Properties predicted by machine learning for possibly hypothetical materials (not simulated directly).

With ML-r2SCAN+rVV10, we obtain for Ca$_4$SbAsO (I4mm) (300 K) an isotope-pure lattice thermal conductivity (LTC) of 3 W m⁻¹ K⁻¹.

Calculations on HfC(001) with a Pt(001) overlayer with ML-r2SCAN+rVV10 (remark: this method failed a lab check) yield a separation work of 3.7 J/m2.

Calculations on ordered Mg$_{0.25}$Zn$_{0.75}$Au (R$\bar{3}$m) with ML-DFT (r2SCAN) yield a plasma frequency ω$_p$ of 8.6 eV.

Calculations on Mg$_4$Te$_5$ (P$\bar{3}$m1) with ML-HSE06 with spin-orbit coupling where it matters, averaged at 300 K yield an average effective mass of holes with the HSE06 hybrid functional of 0.6 m0.